# Properties predicted by machine learning for materials that may not exist

Calculations on hafnium chromium boride (Hf2CrB6) [I-4, No. 82] with ML-r2SCAN yield a d ln M/d ln V of 2.62.